Estimates, from a fitted model

ML-estimated energy gap [eV]:
Pd₂ClF₇ = 2.3
silver vanadium selenide (Ag₃VSe₄) = 1.1
CuC₀.₉₉S₀.₉₉N₀.₉₈I₀.₀₂ [R3m, #160] = 3.8
K₂SeI₆ = 1.3
GaS₀.₁N₀.₉ = 3.1
magnesium niobium tantalum oxide (MgNb₁.₉₄Ta₀.₀₆O₆) = 4.1
BaI2O4 [Ccce] = 2.9
Na₆SnS₈W = 2.3